Crystal & Symmetry & Theory & Electron Fröhlich coupling constant \\
\hline
NbSeF3 & Cmcm & ML-r²SCAN+rVV10 and r²SCAN & 2.33 \\
SnSeO4 & P21/c & ML-DFT-r2SCAN & 2.07 \\
AlBaS4 & Cmme & ML-r²SCAN+rVV10 and r²SCAN & 2.50 \\
AlBiTe3 & R3m & ML-r²SCAN+rVV10 and r²SCAN & 0.60 \\
Ga8TmGd7O24 & Cm & ML-DFT-r2SCAN & 2.04 \\
Mg2Sn2AsP3 & C2 & ML-r²SCAN+rVV10 and r²SCAN & 0.180 \\
Ba2MgB2O6 & P-1 & ML-DFT-r2SCAN & 3.40 \\
Pd2SiSe4 & I422 & ML-DFT-r2SCAN & 0.144 \\
Tl3BS3 & P21/m & ML-r²SCAN+rVV10 and r²SCAN & 1.70 \\
Zn2Be7Ca7O16 & C2 & ML-DFT-r2SCAN & 2.70 \\
CdZn7S8 & F-43m & ML-DFT-r2SCAN & 0.53 \\
YTl3Se3 & P21/m & ML-r²SCAN+rVV10 and r²SCAN & 1.41 \\